Within ML-r2SCAN meta-GGA, NbNiIO6 (P312) is found to have a largest effective e31 of a substrate-clamped film of 1.35 C/m2.
Within ML-r²SCAN+rVV10, SnOF2 (C2221, orthorhombic) is found to have an energy offset of the second conduction band from the first of 2.87 eV.
Within ML-r2SCAN meta-GGA, YAg2In (I-42m) is found to have a predicted fundamental gap including spin–orbit effects of 0.00 eV.
Within ML-r2SCAN meta-GGA, SrGa2Zn (P6222) (remark: probably metallic, and in good metals electrons carry most of the heat) is found to have a minimal lattice thermal conductivity (k_min) of 0.655 W m-1 K-1.
Within ML-r2SCAN meta-GGA, Sn2Be2Rb2O7 (Pnn2, orthorhombic) is found to have a hole mass parallel to the c-axis of 7.4 m_0.
AgLaSi3 (I4mm, tetragonal) was studied in ML-r2SCAN meta-GGA, where its resistivity–mean free path product along the worst axis equals 42.5 ×10⁻¹⁶ Ω m².
SrY3BrO6 (R-3, rhombohedral) was studied in ML-HSE06 hybrid DFT, where its predicted fundamental gap including spin–orbit effects equals 4.50 eV.
Nb2ZnMg2 (P4/mbm) was studied in ML-r2SCAN meta-GGA, where its lowest Drude plasma frequency equals 1.99 eV.
Within ML-r²SCAN+rVV10, Ti5NiAg8Te13 (I-4m2) is found to have a crystal density of 6.37 g/cc.
Within ML-r²SCAN+rVV10, TiLa2Sb (Cmcm, orthorhombic) is found to have an rms electron group velocity at EF of 2.41 ×10⁵ m/s.
the Al0.75Ga0.25As0.3125P0.6875–aluminum phosphide heterointerface, pseudomorphic on GaAs0.4375P0.5625(001) was studied in ML-HSE06 + spin-orbit coupling, where its predicted band gap of AlP equals 2.09 eV.
FeW7P16O56 (P-1, triclinic) was studied in ML-r²SCAN+U shifted to the HSE06 gap, where its refractive index n (λ = 589 nm) equals 1.78.